# Approximate values from a learned model for known or invented materials (not first-principles results)

- monoclinic Ba3ScB9O18 (P21, No. 4): ML-r2SCAN, quasi-harmonic to first order mean linear thermal expansion coefficient at room temperature from r2SCAN 7.7 10⁻⁶/K
- Au3Cu contact to β-Ga2O3(001): ML-r²SCAN interface energy 1.61 J m-2
- Sr2Lu6Be4Zn3O13 (P21/c): ML-r²SCAN (remark: without LO-TO splitting) top zone-centre optical mode 897 cm-1
- orthorhombic CaLaAu3 (Cmcm, No. 63): ML-r²SCAN compression modulus 68 GPa
- CuAlTe2(001) (I-42d) grown on Cu3VSe4(100) (P-43m): ML-r2SCAN+rVV10 with HSE06 band edges Ev(CuAlTe2) - Ev(Cu3VSe4) -0.34 eV
- monoclinic Be3Cd3Sb2P2S6 (Cc, No. 9): ML-r2SCAN+rVV10 estimated band gap Eg 1.43 eV
- a-Ti24.5Si13.8O32.1N29.6: ML-r²SCAN (remark: a learned potential made the glass) low-frequency dielectric constant 20.8
- Pd9Au2Ge (P4/mmm): ML-r²SCAN shear modulus 38.3 GPa
- orthorhombic Ta10Re2Si2Sn3 (Cmmm, No. 65): ML-r²SCAN electron-phonon resistivity at 300 K 92 μΩ cm
- Ge(110) (Fd-3m) with a MgI2(01-11) (P-3m1) overlayer: ML-r2SCAN+rVV10 (remark: this method failed a lab check) work of separation per unit area 0.44 J m-2
- Ag host with Ba solute at T = 450 K: ML-r²SCAN ΔG_seg (bulk → GB) -1.43 eV
- Pt(111) on Ti2N(110) (anti-rutile structure): ML-r2SCAN+rVV10 (remark: this method failed a lab check) interface separation energy 4.79 J m-2
- CoAl contact to ZnS(001): ML-r²SCAN interface energy 1.11 J m-2
- Zn0.5625Cd0.4375Se/Al0.875Ga0.125As0.4375Sb0.5625 on InP(110): ML-HSE06 + spin-orbit coupling (remark: this method failed a lab check) Ec(Al0.875Ga0.125As0.4375Sb0.5625) - Ec(Zn0.5625Cd0.4375Se) 0.77 eV
- orthorhombic BC2N (Pmm2, No. 25), point defect Ag_i: an ML model of the study of a defect (r2SCAN+rVV10, against HSE06's band edges) (remark: further charges may be stable) defect formation energy for a midgap Fermi level, minimized over the allowed atomic chemical potentials 8.67 eV
- tetragonal K2Ce(PO4)2 (I41/amd, No. 141): ML-r²SCAN estimated band gap Eg 1.69 eV
- ScNi2Ga contact to AlGaN2(10-10): ML-r²SCAN interface energy 0.29 J m-2
- Sc7Zr2 (Cmcm), Zr and Sc on each other's sites, charge: 0: ML-r²SCAN energy required to interchange two atoms on nearby lattice sites 0.09 eV
- trigonal Y3Mg2In11Sn2N18 (P3, No. 143): ML-r²SCAN estimated band gap Eg 0.61 eV
- Zr5Al6Ni3O6 (Amm2): ML-r²SCAN compression modulus 168 GPa
- monoclinic NaBiScSbO6 (Pc, No. 7): ML-r²SCAN direction-averaged phonon thermal conductivity of the isotopically pure crystal at room temperature from the Boltzmann transport equation with r2SCAN 2.22 W/m-K
- Ta3Al on amorphous Al2O3: ML-r²SCAN (remark: a learned potential made the glass) rigid work of separation 2.21 J m-2
- Ga(010) on ReB2(11−20) (rhenium diboride structure): ML-r2SCAN+rVV10 (remark: this method failed a lab check) interface separation energy 3.27 J m-2
- monoclinic Ge2Te7Mo2Pt (P21, No. 4): ML-r2SCAN+rVV10 shear modulus 23.3 GPa